Surrogate-model predictions

hexagonal Be (0001) on top of cubic YPt$_2$ (111) by surrogate r²SCAN+rVV10 => ideal work of separation 3.7 J/m^2
trigonal PtSe$_2$ (0001) on top of tetragonal NaMgAs (001) by surrogate r²SCAN+rVV10 (remark: this method failed a lab check: work of separation) => ideal work of separation 0.4 J/m^2
orthorhombic Ru$_5$Si$_3$ (010) on top of orthorhombic Bi$_2$GeO$_5$ (110) by surrogate r²SCAN+rVV10 (remark: this method failed a lab check: work of separation) => ideal work of separation 2 J/m^2
I4/mcm W2B(101) on P63mc InN(10-10) by surrogate r²SCAN+rVV10 (remark: this method failed a lab check: work of separation) => ideal work of separation 3.2 J/m^2
CeO$_2$ (110)–Hf (0001) interface by surrogate r²SCAN+rVV10 (remark: this method failed a lab check: a work of adhesion's change between two substrates) => ideal work of separation 3.3 J/m^2
cubic ErMg (111) on top of tetragonal IrO$_2$ (110) by surrogate r²SCAN+rVV10 => ideal work of separation 5.3 J/m^2
orthorhombic GeAsSe (001) on top of trigonal CdAs$_2$O$_6$ (10-10) by surrogate r²SCAN+rVV10 => ideal work of separation 0.4 J/m^2
trigonal Ag$_2$BaS$_2$ (0001) on top of orthorhombic PbCl$_2$ (001) by surrogate r²SCAN+rVV10 => ideal work of separation 0.5 J/m^2
cubic CoSi$_2$ (110) on top of rhombohedral KErTe$_2$ (10-14) by surrogate r²SCAN+rVV10 (remark: this method failed a lab check: work of separation) => ideal work of separation 1 J/m^2
cubic Nb$_3$Te (110) on top of tetragonal V$_3$S (110) by surrogate r²SCAN+rVV10 => ideal work of separation 4.1 J/m^2
orthorhombic IrGe (101) on top of monoclinic XeF$_3$ (10-1) by surrogate r²SCAN+rVV10 (remark: this method failed a lab check: work of separation) => ideal work of separation 2.8 J/m^2
rhombohedral LiPb (10-11) on top of cubic Cu (100) by surrogate r²SCAN+rVV10 => ideal work of separation 2 J/m^2
cubic Pd (111) on top of rhombohedral Ga$_2$O$_3$ (01-12) by surrogate r²SCAN+rVV10 (remark: this method failed a lab check: work of separation) => ideal work of separation 1.8 J/m^2
Fm-3m PaN(100) on Im-3m Li(111) by surrogate r²SCAN+rVV10 => ideal work of separation 1.4 J/m^2
ZnTiO$_3$ (0001)–Mo (110) interface by surrogate r²SCAN+rVV10 (remark: this method failed a lab check: a work of adhesion's change between two substrates) => ideal work of separation 1.6 J/m^2
hexagonal Ti$_5$Si$_3$ (10-10) on top of tetragonal TaAs (103) by surrogate r²SCAN+rVV10 => ideal work of separation 3.3 J/m^2
cubic K (111) on top of hexagonal Co (0001) by surrogate r²SCAN+rVV10 => ideal work of separation 1.3 J/m^2
Im-3m Na(110) on F-43m InAs(110) by surrogate r²SCAN+rVV10 (remark: this method failed a lab check: work of separation) => ideal work of separation 1 J/m^2
cubic SrHg (110) on top of orthorhombic BaH$_2$ (100) by surrogate r²SCAN+rVV10 (remark: this method failed a lab check: work of separation) => ideal work of separation 0.7 J/m^2
cubic TbTe (100) on top of cubic LiGa (100) by surrogate r²SCAN+rVV10 => ideal work of separation 1.1 J/m^2
cubic Pt (110) on top of orthorhombic Bi$_2$MoO$_6$ (120) by surrogate r²SCAN+rVV10 (remark: this method failed a lab check: work of separation) => ideal work of separation 1.4 J/m^2
cubic ThRh$_3$ (111) on top of rhombohedral InF$_3$ (01-12) by surrogate r²SCAN+rVV10 (remark: this method failed a lab check: work of separation) => ideal work of separation 1.8 J/m^2
monoclinic NbSb$_2$ (001) on top of orthorhombic SnWO$_4$ (010) by surrogate r²SCAN+rVV10 (remark: this method failed a lab check: work of separation) => ideal work of separation 1.2 J/m^2
Pm-3m SrHg(100) on Cmcm YSi(111) by surrogate r²SCAN+rVV10 => ideal work of separation 1.5 J/m^2
cubic Cu (100) on top of orthorhombic YGe (111) by surrogate r²SCAN+rVV10 => ideal work of separation 2.3 J/m^2
rhombohedral Y$_2$C (0001) on top of hexagonal Hf$_3$Al$_3$C$_5$ (0001) by surrogate r²SCAN+rVV10 => ideal work of separation 2.4 J/m^2
tetragonal Pt$_2$Si (101) on top of orthorhombic Ni$_2$Si (001) by surrogate r²SCAN+rVV10 => ideal work of separation 3.2 J/m^2
monoclinic CoGe (001) on top of cubic Ca (111) by surrogate r²SCAN+rVV10 => ideal work of separation 2.7 J/m^2
PbO (001)–CuPd (110) interface by surrogate r²SCAN+rVV10 (remark: this method failed a lab check: a work of adhesion's change between two substrates) => ideal work of separation 1.1 J/m^2
tetragonal InGaSb$_2$ (001) [zincblende (100)] on top of tetragonal Cu$_2$CdSnTe$_4$ (001) by surrogate r²SCAN+rVV10 => ideal work of separation 0.7 J/m^2
cubic TiN (100) on top of cubic CrN (100) by surrogate r²SCAN+rVV10 (remark: this method failed a lab check: work of separation) => ideal work of separation 4 J/m^2
tetragonal MnPd (001) on top of tetragonal ZrSiSe (001) by surrogate r²SCAN+rVV10 => ideal work of separation 1.4 J/m^2